Machine-learning estimates, not calculations

We ran surrogate HSE06 hybrid DFT on Ge on Be's site next to Si on Be's site in wurtzite BeO in P63mc (remark: shallow levels aren't counted) and found that its transition level ε(2+/0) measured from the VBM is 6.01 eV.
When the Vac_W–S_Se pair in 2H-WSe2 is calculated with surrogate HSE06 hybrid DFT, the pairing energy (Fermi energy at mid-gap, positive if bound) is 0.35 eV.
When the Li_i–H_i pair in β-Ga2O3 in #12 is calculated with ML-HSE06 hybrid DFT, the pairing energy ((H_i–Li_i)^{×} from H_i^{•} + Li_i^{•} + 2 e⁻, positive if bound) is 0.03 eV.
When interstitial Cl (Cl_i) diffusion in ZrSiO4 in #141 (zircon-type, triply positive) is calculated with ML-predicted HSE06 hybrid DFT, the migration barrier is 1.35 eV.
We ran ML-estimated HSE06 hybrid DFT on the Fe_i–Ba_Si pair in sinoite (Si2N2O) and found that its pairing energy ((Ba_Si–Fe_i)′ from Ba_Si′′ + Fe_i^{•}, positive if bound) is 2.37 eV.
We ran ML-r2SCAN meta-GGA on vacancy-mediated Sr diffusion on the C sublattice in C in #227 (diamond-cubic, doubly negative) and found that its migration barrier is 8.38 eV.
When the N_i–K_Al pair in α-Al2O3 in #167 is calculated with ML-HSE06 hybrid DFT, the pairing energy ((K_Al–N_i)^{×} from K_Al′ + N_i^{•}, positive if bound) is 2.42 eV.
We ran ML-HSE06 hybrid DFT on the Y_Hf–S_O pair in hafnon (HfSiO4) and found that its pairing energy (Fermi energy at the conduction band edge, positive if bound) is -0.45 eV.
We ran surrogate HSE06 hybrid DFT on Mg on In's site next to interstitial F in InGaZnO4 in P2/m (an ordered alloy) and found that its pairing energy ((Mg_In–F_i)^{×} from Mg_In^{×} + F_i^{×}, positive if bound) is 0.96 eV.
When the Re_Hf–Mg_Hf pair in monoclinic HfO2 in #14 is calculated with ML-estimated HSE06 hybrid DFT (remark: shallow levels aren't counted), the transition level ε(0/1-) measured from the VBM is 3.07 eV.
When interstitial Be next to interstitial vanadium (V, which isn't a vacancy) in zinc-blende AlAs in F-43m is calculated with estimated HSE06 hybrid DFT, the pairing energy (Fermi energy at the conduction band edge, positive if bound) is 0.78 eV.
When interstitial Be (Be_i) diffusion in LiTaO3 in #161 (rhombohedral, doubly positive) is calculated with estimated HSE06 hybrid DFT, the migration barrier is 1.01 eV.